Ca2GeS3 in No. 71 by ML-r2SCAN => shear modulus 40.2 GPa
Si–La–O–N glass (25.3 at.% Si, 13 at.% La, 45.1 at.% O and 16.7 at.% N) by an ML model of a learned potential => density 4.12 g/cm³
Si24.4Sc6.2Ti3.8O65.6 glass by ML-r2SCAN (remark: a learned potential made the glass) => formation energy -3.05 eV/atom
interface of La0.5Y0.5Al0.5In0.5O3 with SrZrO3, pseudomorphic on Y0.5Bi0.5GaO3(001) by an ML model of a dielectric-dependent hybrid + SOC (remark: this method failed a lab check) => hole barrier from the first layer into the second 0.27 eV
amorphous Si94N6 oxide by ML-r2SCAN (remark: a learned potential made the glass) => static dielectric constant 3.89
TiSiTe glass (atomic ratio Ti:Si:Te = 62:28:10) by ML-r2SCAN (remark: a learned potential made the glass) => density 4.66 g/cm³
Sr9Nb3Co3S14O7 in No. 3 by ML-r2SCAN+U (remark: without LO-TO splitting) => highest zone-center phonon frequency 818 cm⁻¹
In0.3125Ga0.6875P/Si0.625Ge0.375 on GaAs(001) by ML-HSE06 + SOC (remark: this method failed a lab check) => hole barrier from the first layer into the second -0.48 eV
YSn2B2 in No. 70, B and Sn on each other's sites, charge: 0 by ML-r2SCAN => energy to exchange two nearby atoms 2.83 eV
CaTi2C3(101) surface in No. 62 by ML-r2SCAN => surface energy 1.26 J/m²
interface of In0.1875Al0.1875Ga0.625Sb with InGaAs (In content 62.5%), pseudomorphic on CdS(110) by ML-HSE06 + SOC (remark: this method failed a lab check) => electron barrier from the first layer into the second -0.72 eV
Mn2TiO6 in No. 150 by ML-r2SCAN+U => formation energy -2.32 eV per atom
Nd2CrO5(111) surface in No. 62 by ML-r2SCAN (remark: 4f levels left out) => ionization potential 4.45 eV
LaY(PO4)2 in No. 35 by ML-r2SCAN => hole mass 3.6 m_e
Ta2VZn2C2(10-11) surface in No. 166 by ML-r2SCAN => work function 4.02 eV
HfGeSbSe glass (atomic ratio Hf:Ge:Sb:Se = 20:3:11:66) by ML-r2SCAN+rVV10 (remark: a learned potential made the glass) => density 6.41 g/cm³